Machine-learning estimates, not calculations

surrogate DFT-HSE06 predicts that the N_O–Zn_Ge pair in α-quartz GeO2 (P3_121, No. 152) (remark: shallow levels aren't counted) has a (+/2+) double donor level above the valence band of 1.52 eV.
ML-estimated DFT-HSE06 gives the C_F–Sn_Ca pair in CaF2 (Fm-3m, No. 225) (remark: shallow levels aren't counted) a (5+/7+) transition level above the valence band of 2.6 eV.
estimated DFT-HSE06 gives the Sn_Hf–H_i pair in polar orthorhombic HfO2 (Pca2_1, No. 29) (remark: shallow levels aren't counted) a (3−/−) transition level above the valence band of 4.73 eV.
ML-DFT-HSE06 predicts that the Ca_Ga–Re_Ga pair in GaAs (remark: shallow levels aren't counted) has an acceptor ionization energy (−/0) of 0.92 eV.
surrogate DFT-HSE06 gives N on O's site next to P on O's site in cubic Y2O3 (Ia-3) (remark: shallow levels aren't counted) a (+/2+) double donor level above the valence band of 2.89 eV.
ML-estimated DFT-HSE06 gives the Al_Zr–Mg_Zr pair in ZrHfO4 (Pc, No. 7) (ordered alloy phase) (remark: shallow levels aren't counted) a (3−/−) transition level above the valence band of 1.74 eV.